Estimates, from a fitted model

# ML-estimated electron effective mass m_e* [m0]; ML-estimated high-frequency dielectric constant
Sn0.7467Ba0.2489Te: 0.16 24
InAlZn3O6: 0.29 3.5
Mg0.575Cd0.575In1.7Sn0.15O4: 0.24 3.9
Zn0.94Fe0.06S: 0.63 5.3
Ba(DyS2)2: 0.54 5.5
Al5AgS8: 0.54 4.9
EuHSeO5: 7.2 3.3
Cd1.15In1.7Sn0.141Pb0.009O4: 0.22 4.1
Sr3Y2As4: 0.55 9
NaZr2Al5O12: 2.1 3.1
ScH6O4F: 3.0 2.4
Cs2AgSb: 0.36 6.4
RbHgSb0.75P0.25: 0.063 10
Cs8Mo6RuO24: 20 3.2
Pb0.89Sn0.11Se: 0.048 25
GaSb0.4P0.6: 0.18 11